(010)-oriented orthorhombic Ag3Zn5 surface [Cmmm] by ML-r²SCAN → surface energy γ 0.91 J/m²